Estimated by a model fitted to DFT

{"compound": "AgInSe2(101) covered by Hf3Te2(001)", "method": "ML-r2SCAN+rVV10", "remark": "this method failed a lab check: work of separation", "separation work [J/m²]": 0.3}
{"compound": "ZnO(0001)B covered by IrO2(100)", "method": "ML-r2SCAN+rVV10", "remark": "this method failed a lab check: work of separation", "separation work [J/m²]": 2.43}